Rough figures, taken from calculations and perturbed at random

With approximate HSE06, we obtain for the nearest-neighbour configuration of the B-on-Si substitution and O at an interstitial site in Si-I a fixed-charge binding energy for B_Si(-1) + O_i(0) → B_Si–O_i(-1) of 0.14 eV.
With approximate r2SCAN, we obtain for interstitial Si diffusion in ZrO2 in P42/nmc (tetragonal, charge +4) (remark: The lowest form's or the saddle's largest moves, in the smaller cell and then in HSE06, add up to over 0.8 Å, so HSE06's value is less sure) a migration barrier (in all three dimensions) of 2.94 eV.
With approximate HSE06, we obtain for Mg on the Hf sublattice adjacent to the Sr-on-Hf substitution in Hf0.5Zr0.5O2 in hafnia's polar orthorhombic form, with Hf and Zr in alternate (001) planes (remark: the host may rearrange around Mg_Hf–Sr_Hf(-2)) a ε(-2/-4) referenced to the valence band edge of 2.17 eV.
With approximate HSE06, we obtain for C on Si's site next to N on C's site in 3C-SiC a pair binding energy for a Fermi level at the valence band's top of -0.04 eV.
Calculations on a F atom occupying an O site next to a Ti_Hf substitution in monoclinic HfO2 with approximate HSE06 yield a ε(+1/0) − E_V of 3.05 eV.
With approximate HSE06, we obtain for a vacancy left by a missing Ge atom immediately neighbouring the P_Ge substitutional defect in α-Ge a thermodynamic charge transition level (0/-1) from the valence band of -0.02 eV.
With approximate HSE06, we obtain for the Al_Ga-Ca_Ga pair in wurtzite GaN a distance of the 0/-1 level below the conduction band of 2.77 eV.
With approximate HSE06, we obtain for Ga at a site normally held by Al paired with Ge on the Al sublattice at nearest-neighbour distance in wurtzite AlN a E(+1/-1) − E_VBM of 4.82 eV.
With approximate HSE06, we obtain for a vacant silicon site beside a Ti_Si substitution in beta-Si3N4 in P63/m (remark: Ti_Si–v_Si(0) can rearrange into a lower defect; the host may rearrange around Ti_Si–v_Si(0); Ti_Si–v_Si can rearrange into a lower defect; v_Si can rearrange into a lower defect) a binding energy, neutral complex from neutral partners of 0.3 eV.
With approximate HSE06, we obtain for the -1 state of Sb(i) in α-Al2O3 (remark: In r2SCAN a form with the displaced host atom further from the guest, or the host further rearranged, lies up to 0.2 eV below the lowest compact form) a rate-limiting migration barrier (in all three dimensions) of 0.97 eV.
With approximate HSE06, we obtain for the Cl_S substitutional defect immediately neighbouring Nb substituting for Mo in molybdenite (MoS2) in P63/mmc an equilibrium binding energy at the conduction band's bottom of 0.23 eV.
Calculations on Zn on Ga's site next to a vacancy of Ga in zinc-blende GaP with approximate HSE06 (remark: Zn_Ga–v_Ga(-1) can rearrange into a lower defect; the host may rearrange around Zn_Ga–v_Ga(-1); the host may rearrange around Zn_Ga–v_Ga(-2); Zn_Ga–v_Ga can rearrange into a lower defect) yield a transition level above valence band (-1/-2) of 0.75 eV.